Surrogate-model predictions

ML-predicted r²SCAN+rVV10 gives the Ru(0001) [P6₃/mmc]/Y₂BiO₂(001) [I4/mmm] interface an interfacial work of separation of 3.14 J/m².

ML-predicted r²SCAN+rVV10 gives the Nb₃B₄(101) [Immm]/PtSi(101) [Pnma] interface an interfacial work of separation of 3.59 J/m².